Properties predicted by machine learning (not calculations)

SrCdP₄O₁₂ (P2₁/c) was studied in ML-r²SCAN+rVV10, where its hole effective mass mh* equals 14.2 m_0. Within ML-r2SCAN meta-GGA, a Cr₃Nb electrode on amorphous HfSiO₄ (remark: a learned potential made the glass; this method failed a lab check) is found to have an effective work function (EWF) of 4.11 eV. Within ML-r²SCAN+rVV10, amorphous HfO₂-Nb₂O₅-ZrO₂-La₂O₃ (molar ratio 50.9:13.7:24.8:10.6) (remark: a learned potential made the glass) is found to have a formation energy per atom (E_form) of -3.54 eV per atom. Within ML-r2SCAN meta-GGA, a (201)-oriented surface of manganese gallium phosphide Mn₂GaP₂ (P4/mbm) is found to have an E_vac − EF of 4.55 eV.